# Neural-network predictions for real and hypothetical materials

Within ML-HSE06 with spin–orbit coupling, the In₀.₇₅Al₀.₁₈₇₅Ga₀.₀₆₂₅As–In₀.₆₈₇₅Al₀.₃₁₂₅As₀.₇₅Sb₀.₂₅ heterointerface, coherently strained to (001)-oriented InAs (remark: this method failed a lab check) is found to have a valence band offset Ev(In₀.₇₅Al₀.₁₈₇₅Ga₀.₀₆₂₅As) − Ev(In₀.₆₈₇₅Al₀.₃₁₂₅As₀.₇₅Sb₀.₂₅) of -0.13 eV.

Within ML-HSE06 with spin–orbit coupling, In0.9375Al0.0625As/CdS on In0.75Ga0.25As(110) (remark: this method failed a lab check) is found to have a valence band offset Ev(In₀.₉₃₇₅Al₀.₀₆₂₅As) − Ev(CdS) of 1.38 eV.